Within ML-DFT-r2SCAN, Tm3Zr2Co3Ir2Pb5 in R-3m is found to have a Drude plasma energy (maximum over directions) of 2.06 eV.
Sc6Co5Pt in Cmmm was studied in ML-DFT-r2SCAN, where its Drude plasma energy (maximum over directions) equals 4.43 eV.
SrPt in Cmcm was studied in ML-DFT-r2SCAN, where its Drude plasma energy (maximum over directions) equals 1.65 eV.
Ag12ScAl6 in R-3 was studied in ML-DFT-r2SCAN, where its Drude plasma energy (maximum over directions) equals 4.75 eV.
Within ML-DFT-r2SCAN, Ti4PdZnGa10 in P4/mmm is found to have a Drude plasma energy (maximum over directions) of 4.36 eV.
Zr6Zn3In2GaIr2Ru6 in Cm was studied in ML-DFT-r2SCAN, where its Drude plasma energy (maximum over directions) equals 3.08 eV.
Within ML-DFT-r2SCAN, Ba2Ni4Si3Bi in P-4m2 is found to have a Drude plasma energy (maximum over directions) of 4.48 eV.
Within ML-DFT-r2SCAN, TaTi4Ga3MoC3 in R-3m is found to have a Drude plasma energy (maximum over directions) of 3.27 eV.
Within ML-r2SCAN+rVV10, AgGe4Sb5 in I4/mmm is found to have a Drude plasma energy (maximum over directions) of 7.89 eV.
Within ML-DFT-r2SCAN, La4TaMn12GaCu in Amm2 is found to have a Drude plasma energy (maximum over directions) of 1.39 eV.
Within ML-DFT-r2SCAN, ThCu7Sn5 in Imm2 is found to have a Drude plasma energy (maximum over directions) of 4.51 eV.
Within ML-DFT-r2SCAN, Cu6As in R-3m is found to have a Drude plasma energy (maximum over directions) of 6.54 eV.
HfNbPt4 in C2/m was studied in ML-DFT-r2SCAN, where its Drude plasma energy (maximum over directions) equals 5.12 eV.
Within ML-DFT-r2SCAN, IrY4Mg5 in P4/mmm is found to have a Drude plasma energy (maximum over directions) of 3.50 eV.
MoSc2Pt2 in C2/m was studied in ML-DFT-r2SCAN, where its Drude plasma energy (maximum over directions) equals 3.88 eV.
Within ML-r2SCAN+rVV10, Sr5Bi2 in C2/c is found to have a Drude plasma energy (maximum over directions) of 1.03 eV.